Estimates for ideal, clean interfaces

With ML-estimated r2SCAN+rVV10, we obtain for P-3m1 Ge2As2Te5(0001) on P42/nmc ZrO2(100) a work of separation (WoS) of 0.5 J m⁻².

With ML-estimated r2SCAN+rVV10, we obtain for a film of LaS(100) [Fm-3m] on PdTe2(0001) [P-3m1] a work of separation (WoS) of 1.4 J m⁻².

Calculations on a film of Sr4P2O(001) [I4/mmm] on YPtSb(100) [F-43m] with ML-estimated r2SCAN+rVV10 yield a work of separation (WoS) of 1.4 J m⁻².

With ML-estimated r2SCAN+rVV10, we obtain for P63/mmc YCuO2(11-20) on I-42d MgSiAs2(001) a work of separation (WoS) of 1.6 J m⁻².

With ML-estimated r2SCAN+rVV10, we obtain for a film of LaB6(111) [Pm-3m] on MgB7(001) [Imma] (remark: this method failed a lab check: work of separation) a work of separation (WoS) of 2.4 J m⁻².

Calculations on a film of Hf2S(0001) [P6_3/mmc] on PdSe2(001) [Pbca] with ML-estimated r2SCAN+rVV10 (remark: this method failed a lab check: work of separation) yield a work of separation (WoS) of 3.4 J m⁻².

Calculations on a film of YZn(100) [Pm-3m] on ZrN(100) [Fm-3m] with ML-estimated r2SCAN+rVV10 yield a work of separation (WoS) of 2.1 J m⁻².

With ML-estimated r2SCAN+rVV10, we obtain for a film of Sm(0001) [P6_3/mmc] on MnPd(110) [P4/mmm] a work of separation (WoS) of 2.7 J m⁻².

Calculations on a film of SrHCl(001) [P4/nmm] on SrTiO3(110) [Pm-3m] with ML-estimated r2SCAN+rVV10 yield a work of separation (WoS) of 0.3 J m⁻².

With ML-estimated r2SCAN+rVV10, we obtain for a film of Mo2C(010) [Pbcn] on RbAlF4(100) [P4/mbm] (remark: this method failed a lab check: work of separation) a work of separation (WoS) of 0.9 J m⁻².

With ML-estimated r2SCAN+rVV10, we obtain for a film of YbPd(110) [Pm-3m] on Co2AlSi2(01-11) [P-3m1] a work of separation (WoS) of 2.5 J m⁻².

With ML-estimated r2SCAN+rVV10, we obtain for AgMg(110) on MgCO3(10−14) (calcite structure) (remark: this method failed a lab check: a work of adhesion's change between two substrates) an interfacial cleavage energy of 0.5 J m⁻².

With ML-estimated r2SCAN+rVV10, we obtain for I4/mcm Hf2Ge(112) on Fm-3m Ni(111) a work of separation (WoS) of 3.9 J m⁻².

Calculations on I4/m Nb21S8(110) on P63/mmc Cr2AlC(0001) with ML-estimated r2SCAN+rVV10 yield a work of separation (WoS) of 4.4 J m⁻².

Calculations on a film of NiSi2(110) [Fm-3m] on GaSb(110) [F-43m] with ML-estimated r2SCAN+rVV10 (remark: this method failed a lab check: work of separation) yield a work of separation (WoS) of 1 J m⁻².

Calculations on a film of Mo3B2(100) [P4/mbm] on TmIn3(110) [Pm-3m] with ML-estimated r2SCAN+rVV10 yield a work of separation (WoS) of 3.2 J m⁻².

Calculations on a film of Ba2OTe(001) [P4/nmm] on KCl(100) [Fm-3m] with ML-estimated r2SCAN+rVV10 yield a work of separation (WoS) of 0.2 J m⁻².

With ML-estimated r2SCAN+rVV10, we obtain for a film of Bi2GeO5(100) [Cmc2_1] on CdCN2(11-20) [R-3m] a work of separation (WoS) of 1.2 J m⁻².

Calculations on P63/mmc Os(10-10) on C2/m Nb2Se(001) with ML-estimated r2SCAN+rVV10 yield a work of separation (WoS) of 2.7 J m⁻².

Calculations on a film of YCu5(10-10) [P6/mmm] on GeTe(111) [Fm-3m] with ML-estimated r2SCAN+rVV10 (remark: this method failed a lab check: work of separation) yield a work of separation (WoS) of 2 J m⁻².

With ML-estimated r2SCAN+rVV10, we obtain for Ni(001) on Mo-ended Mo2B(001) (CuAl2 structure) (remark: this method has passed no lab check, and failed one on pairs that react) an interfacial cleavage energy of 4.8 J m⁻².

Calculations on a film of TiSi2(001) [Fddd] on Y5Ge3(0001) [P6_3/mcm] with ML-estimated r2SCAN+rVV10 yield a work of separation (WoS) of 2.7 J m⁻².

With ML-estimated r2SCAN+rVV10, we obtain for a film of CuAu(001) [P4/mmm] on TaVO5(100) [Pnma] (remark: this method failed a lab check: work of separation) a work of separation (WoS) of 0.8 J m⁻².

With ML-estimated r2SCAN+rVV10, we obtain for a film of Ti2N(110) [P4_2/mnm] on CoF2(110) [P4_2/mnm] (remark: this method failed a lab check: work of separation) a work of separation (WoS) of 2.6 J m⁻².

With ML-estimated r2SCAN+rVV10, we obtain for a film of MgCu2(100) [Fd-3m] on YPt2(100) [Fd-3m] a work of separation (WoS) of 2.7 J m⁻².

Calculations on Fm-3m Al(100) on P4/nmm LaOCl(001) with ML-estimated r2SCAN+rVV10 (remark: this method failed a lab check: work of separation) yield a work of separation (WoS) of 0.3 J m⁻².

Calculations on Fm-3m NdSe(100) on R-3m CuInO2(11-20) with ML-estimated r2SCAN+rVV10 (remark: this method failed a lab check: work of separation) yield a work of separation (WoS) of 2 J m⁻².

With ML-estimated r2SCAN+rVV10, we obtain for I4/mmm In(101) on P6322 Ni3N(11-21) a work of separation (WoS) of 2.6 J m⁻².

Calculations on I-42m Ag2BaGeS4(001) on Pnma Sr3SiO(010) with ML-estimated r2SCAN+rVV10 yield a work of separation (WoS) of 1.5 J m⁻².

Calculations on a film of Nb4O5(100) [P4_2/nmc] on ScB2(10-11) [P6/mmm] with ML-estimated r2SCAN+rVV10 yield a work of separation (WoS) of 3 J m⁻².

With ML-estimated r2SCAN+rVV10, we obtain for a film of YSb(100) [Fm-3m] on CoF2(100) [P4_2/mnm] (remark: this method failed a lab check: work of separation) a work of separation (WoS) of 1.2 J m⁻².

With ML-estimated r2SCAN+rVV10, we obtain for Cm ScAl3N4(010) [wurtzite (11-20)] on Pbcm TlF(100) a work of separation (WoS) of 0.7 J m⁻².